Throughout this document, values are a machine-learned model's estimates of what the named functional would produce, not calculations or measurements. Some random noise has been added.

What does estimated HSE06 give for the overall binding energy of the vacancy-centred BiB3V cluster in silicon (remark: all defects neutral)? 4.3 eV.
The estimated HSE06 result for the interstitial trapping energy of a vacancy whose nearest neighbours include four Al in germanium with the H interstitial attached (remark: all defects neutral) is 1.7 eV.
The estimated r2SCAN result for the segregation energy (negative when the best interface site is more stable than a site inside the semiconductor) of a substitutional N atom at the boundary between Si(111) and a film of ReSi (relaxed from COD 4124670) (remark: an idealized interface) is -1.02 eV.
Result for Cr(110) on rock salt-type KCl(110) with C at 2.7 atoms per nm² between them (remark: not checked against measurements), estimated r2SCAN level, work of separation (relaxed separated slabs minus the joined interface, per unit area, with the impurity on its preferred side): 0.3 J/m2.
For Ag(111) bonded to PtCoO2(01-12) (delafossite structure) with 9.3e14 atoms/cm² of B in between (remark: this method has passed no lab check, and failed one on pairs that react), the relaxed film-substrate work of separation at the estimated r2SCAN+rVV10 level of theory is 1.7 J/m2.
